Estimates from a network trained on simulations:

[ML-r2SCAN, quasi-harmonic to first order] ordered Hf₀.₅Ti₁.₅N in Amm2: average linear CTE at 300 K (r2SCAN) = 6.1 ×10⁻⁶ K⁻¹
[ML-r²SCAN] Sm₆AgBiO₁₁ in P1: mean linear CTE at 300 K = 6.8 ×10⁻⁶ K⁻¹
[ML-r2SCAN, quasi-harmonic to first order] Yb3TiB8 in P6/mmm: average linear CTE at 300 K (r2SCAN) = 7.0 ×10⁻⁶ K⁻¹
[ML-r2SCAN, quasi-harmonic to first order] Ba₂VSnB₈Os₃ in P4̄m2: average linear CTE at 300 K (r2SCAN) = 6.8 ×10⁻⁶ K⁻¹
[ML-r2SCAN, quasi-harmonic to first order] BaLaYO₄ in P2: average linear CTE at 300 K (r2SCAN) = 9.4 ×10⁻⁶ K⁻¹
[ML-r2SCAN, quasi-harmonic to first order] SrRuO₃ in R3̄: average linear CTE at 300 K (r2SCAN) = 6.1 ×10⁻⁶ K⁻¹
[ML-r2SCAN, quasi-harmonic to first order] Mn4B3N in R-3m: average linear CTE at 300 K (r2SCAN) = 8.9 ×10⁻⁶ K⁻¹
[ML-r²SCAN] KNbS₂ in P2₁/m: mean linear CTE at 300 K = 13.9 ×10⁻⁶ K⁻¹
[ML-r2SCAN, quasi-harmonic to first order] LiTi₆Pb₂C₅N in P4mm: average linear CTE at 300 K (r2SCAN) = 8.8 ×10⁻⁶ K⁻¹
[ML-r2SCAN+rVV10, quasi-harmonic to first order] Cs2BaHgSiTe5 in Pnma: average linear CTE at 300 K (r2SCAN) = 25.7 ×10⁻⁶ K⁻¹
[ML-r²SCAN] ordered Sc₀.₁₂₅Al₀.₈₇₅N in Cm: mean linear CTE at 300 K = 3.1 ×10⁻⁶ K⁻¹
[ML-r²SCAN] K₂NaInSb₂ in Cmce: mean linear CTE at 300 K = 23.8 ×10⁻⁶ K⁻¹
[ML-r2SCAN+rVV10, quasi-harmonic to first order] BaGeTe2 in Pm: average linear CTE at 300 K (r2SCAN) = 14.1 ×10⁻⁶ K⁻¹
[ML-r2SCAN, quasi-harmonic to first order] ordered AlAs₀.₅P₀.₅ in I4̄2d: average linear CTE at 300 K (r2SCAN) = 3.9 ×10⁻⁶ K⁻¹
[ML-r²SCAN] Ti₂VNi₅Mo₃ in Pmma: mean linear CTE at 300 K = 8.3 ×10⁻⁶ K⁻¹
[ML-r2SCAN, quasi-harmonic to first order] V₇Ge in Im3̄m: average linear CTE at 300 K (r2SCAN) = 8.1 ×10⁻⁶ K⁻¹
[ML-r²SCAN] La4GeAsTe2 in R-3m: mean linear CTE at 300 K = 10.4 ×10⁻⁶ K⁻¹
[ML-r2SCAN, quasi-harmonic to first order] Sc₉In₃Fe₂Rh in P1: average linear CTE at 300 K (r2SCAN) = 11.1 ×10⁻⁶ K⁻¹
[ML-r2SCAN, quasi-harmonic to first order] Zn₂HfO₄ in Pnnm: average linear CTE at 300 K (r2SCAN) = 8.7 ×10⁻⁶ K⁻¹
[ML-r2SCAN+rVV10, quasi-harmonic to first order] Ca₂AuI₇ in P1̄: average linear CTE at 300 K (r2SCAN) = 24.5 ×10⁻⁶ K⁻¹
[ML-r2SCAN, quasi-harmonic to first order] PtZnAl₄ in I4₁/amd: average linear CTE at 300 K (r2SCAN) = 10.5 ×10⁻⁶ K⁻¹
[ML-r²SCAN] ScZr2TaO8 in P-1: mean linear CTE at 300 K = 5.6 ×10⁻⁶ K⁻¹
[ML-r²SCAN] AuGaZrO4 in P31m: mean linear CTE at 300 K = 4.9 ×10⁻⁶ K⁻¹
[ML-r²SCAN] YFe in Pnma: mean linear CTE at 300 K = 10.5 ×10⁻⁶ K⁻¹